| Formula | Symmetry | Functional | Bulk over shear modulus |
|---|---|---|---|
| cesium bismuth bromide (CsBi<sub>2</sub>Br<sub>7</sub>) | P-1, #2 | ML-r²SCAN+rVV10 | 2.27 |
| BaHf2Ag2P6 | P-6 | ML-r2SCAN meta-GGA | 2.02 |